These calculated values have been blurred a little, so none is exact.

The conduction band discontinuity ΔEc (positive if higher in the film) for a film of hexagonal boron nitride (0001) on silicon carbide (110) [F-43m], according to approximate r2SCAN+rVV10 with HSE06 band edges, is about 3.29 eV.
Based on approximate HSE06 (Ansatz, on a learned potential's structure, coarse mesh), the segregation energy per defect for a (10-13) GB in Ru with S inserted in interstice 1 is estimated at -1.2 eV.
In approximate r2SCAN+rVV10 with HSE06 band edges, the conduction band discontinuity ΔEc (positive if higher in the top layer) associated with monolayer bismuth oxychloride stacked on monolayer phosphorene is about -0.3 eV.
Approximate r2SCAN predicts the segregation energy from bulk Ge for the copper interstitial defect at the interface formed by GaAs on the (001) face of germanium (0.78 × 10¹⁴ atoms per square centimeter) (remark: another sort of site lies lower) to be about -0.1 eV.
The approximate HSE06 data give the metastable trap level Et − Ev (0/-) for La on Zr's site next to La on Zr's site in monoclinic ZrO2 (P21/c) (remark: the host may rearrange around La_Zr–La_Zr(0)) as about 1.6 eV.
For 4H-SiC(000-1) with a Rh2Sn overlayer (remark: this method failed its lab check), the Schottky barrier Φp expected from approximate r2SCAN with HSE06 band edges is about 1.79 eV.
Using approximate HSE06, we find that the E_bind (neutral pair from neutral constituents, energy released on pairing) for the F-C pair (F_O–C_Al) in corundum (aluminum oxide) (remark: C_Al–F_O can rearrange into a lower defect) is about 4.55 eV.
For the S-As pair (S_Ge–As_Ge) in germanium (remark: at or just beyond a band edge in HSE06), the approximate r2SCAN trap level Et − Ev (+/-) is about 0.0 eV.
Next is the vacancy-Ge pair (Va_O–Ge_Y) in cubic yttria (Ia-3), where approximate PBE0 puts the metastable trap level Et − Ev (+/0) at about 4.86 eV.
Within the approximate HSE06 approximation, the E(Si site, 2nd Si0.75Ge0.25 atomic layer) − E(main interface site) for thallium occupying Ge or Si lattice sites at the interface of Si0.75Ge0.25 on (001)-oriented silicon (1.69 × 10¹⁴ atoms per square centimeter) (remark: the alloy is an ordered stand-in) takes the value about -0.03 eV.
We report the approximate r2SCAN+rVV10 with HSE06 band edges Schottky barrier Φn for Cmcm Zr3AlN(001) on I41/amd ScPO4(100) (remark: this method failed a lab check: a barrier's change between two metals on one substrate) as 1.88 eV.
For reference, the approximate r2SCAN (VASP, unrelaxed) dopant segregation energy referenced to the bulk for the arsenic dopant on germanium site 17 (surrounded by 5 Ti, 1 Ge and 3 Si) in an amorphous Ti0.50(Si,Ge)0.50 contact layer on Si0.5Ge0.5 (wide sample 3) is -1.24 eV.
Note on gallium nitride (10-10) with a Fe3Pt overlayer (remark: this method failed its lab check): Schottky barrier Φn with approximate r2SCAN with HSE06 band edges is 1.2 eV.
For monolayer In2Se3-tet stacked on monolayer MgAl2Se4, the conduction band discontinuity ΔEc (positive if higher in the top layer) at the approximate r2SCAN+rVV10 with HSE06 band edges level of theory is -0.93 eV.
With exchange and correlation described by approximate HSE06 with spin–orbit coupling, the valence band discontinuity ΔEv (positive if higher in the first layer) for In0.4375Al0.5Ga0.0625Sb/In0.5625Al0.4375Sb on In0.625Ga0.375Sb(001) is 0.01 eV.
